Estimated by a model fitted to DFT

{"formula": "cubic LaSe(100)/zircon-type HfSiO4(110) stack", "xc": "ML-r2SCAN+rVV10", "remark": "this method failed a lab check: work of separation", "work of separation per unit area [J m-2]": 0.79}
{"formula": "Pd(001) coating on B2O3(01−11)", "xc": "ML-r2SCAN+rVV10", "remark": "this method failed a lab check: a work of adhesion's change between two substrates", "interface separation energy [J m-2]": 0.5}
{"formula": "cubic SrPd2(100)/tetragonal WO3(001) stack", "xc": "ML-r2SCAN+rVV10", "remark": "this method failed a lab check: work of separation", "work of separation per unit area [J m-2]": 2.34}
{"formula": "MgCu2-type NdPt2(110)/cubic LaSn3(110) stack", "xc": "ML-r2SCAN+rVV10", "work of separation per unit area [J m-2]": 2.59}
{"formula": "Pm-3m YPd3(100) on P63/mmc Os(0001)", "xc": "ML-r2SCAN+rVV10", "work of separation per unit area [J m-2]": 3.95}
{"formula": "orthorhombic RuB2(001)/monoclinic YTaO4(010) stack", "xc": "ML-r2SCAN+rVV10", "remark": "this method failed a lab check: work of separation", "work of separation per unit area [J m-2]": 1.23}
{"formula": "cubic MgAg(111)/cubic TaIr3(110) stack", "xc": "ML-r2SCAN+rVV10", "work of separation per unit area [J m-2]": 3.97}
{"formula": "orthorhombic NbB(010)/hexagonal WC(11-20) stack", "xc": "ML-r2SCAN+rVV10", "work of separation per unit area [J m-2]": 4.62}